ML-r2SCAN+rVV10 with HSE06 band edges predicts that HgCdTe2(001) [zincblende (100)] covered by Nb4O5(101) (remark: this method failed a lab check) has an electron barrier of -0.43 eV. ML-r2SCAN+rVV10 with HSE06 band edges gives Fm-3m Pt(100) on Pnma YScO3(100) (remark: this method failed a lab check) an electron barrier of 3.40 eV. ML-r2SCAN+rVV10 with HSE06 band edges predicts that RbCl(110) covered by TiSi2(001) (Fddd), coincidence cell 3 (remark: this method failed a lab check) has an electron barrier of 1.56 eV. ML-r2SCAN+rVV10 with HSE06 band edges gives SrZn2As2(0001) covered by Ni2Si(100) (remark: this method failed a lab check) an electron barrier of 0.66 eV. ML-r2SCAN+rVV10 with HSE06 band edges predicts that Ba3GeO(010) covered by FeNi(101) (remark: this method failed a lab check) has an electron barrier of 0.71 eV. ML-r2SCAN+rVV10 with HSE06 band edges gives AgGaTe2(101) covered by Pt(110) (remark: this method failed a lab check) an electron barrier of 0.70 eV. ML-r2SCAN+rVV10 with HSE06 band edges predicts that MgO(100) covered by Ta2C(01-11) (remark: this method failed a lab check) has an electron barrier of 2.97 eV. ML-r2SCAN+rVV10 with HSE06 band edges gives Fm-3m TiN(100) on Fdd2 Ba3P4(100) (remark: this method failed a lab check) an electron barrier of 0.23 eV. ML-r2SCAN+rVV10 with HSE06 band edges predicts that monoclinic HfZrO4(001) [ferroelectric hafnia (100)] covered by Cr2AlC(0001) (remark: this method failed a lab check) has an electron barrier of 1.50 eV. ML-r2SCAN+rVV10 with HSE06 band edges predicts that CuGaO2(01-12) covered by TmTl(111) (remark: this method failed a lab check; 4f levels left out) has an electron barrier of 0.51 eV. ML-r2SCAN+rVV10 with HSE06 band edges predicts that LuTaO4(010) covered by Zr(10-10) (remark: this method failed a lab check) has an electron barrier of 0.89 eV. ML-r2SCAN+rVV10 with HSE06 band edges gives Cmcm V2B3(010) on P42/nmc ZrO2(100) (remark: this method failed a lab check) an electron barrier of 1.50 eV. ML-r2SCAN+rVV10 with HSE06 band edges gives MgF2(110) covered by MoSi2(101) (remark: this method failed a lab check) an electron barrier of 2.92 eV. ML-r2SCAN+rVV10 with HSE06 band edges gives AlN(10-10) covered by PdCoO2(01-12) (remark: this method failed a lab check) an electron barrier of 3.52 eV. ML-r2SCAN+rVV10 with HSE06 band edges predicts that PbZrO3(001) covered by Ca(100) (remark: this method failed a lab check) has an electron barrier of -0.11 eV. ML-r2SCAN+rVV10 with HSE06 band edges gives ScPtSb(100) covered by TaP(101) (remark: this method failed a lab check) an electron barrier of 0.85 eV.